Output of a DFT surrogate for materials that may not exist (not simulated directly).

ML-HSE06 run on Tl2MnSiSe4 (I-42m) finished: estimated energy gap = 1.5 eV
ML-HSE06 run on Ba2Zr2Si3O12 (P213) finished: estimated energy gap = 6.2 eV
ML-HSE06 run on Zn4BeO5 (Pna21) finished: estimated energy gap = 3.3 eV
ML-HSE06 run on Sr5Gd3O12 (P-62m) finished: estimated energy gap = 0.0 eV
ML-HSE06 run on Rb2NaIrH6 (P-3m1) finished: estimated energy gap = 4.5 eV
ML-HSE06 run on La16Bi15InO48 (R3) finished: estimated energy gap = 3.9 eV
ML-GW (G0W0@r²SCAN) run on Ca2As2O7 (Fd-3m) finished: estimated energy gap = 1.9 eV
ML-HSE06 run on RaY2F8 (C2/m) finished: estimated energy gap = 9.4 eV